Machine-learning estimates, not calculations

[ML-estimated HSE06] In0.5Ga0.5As, with In and Ga in alternate (001) planes (the real alloy is mostly random), substitutional Ba on the Ga sublattice next to Mg substituting for In: binding energy (positive if they attract) (Ba_Ga(+1) + Mg_In(-1) → Ba_Ga–Mg_In(0)) = 0.46 eV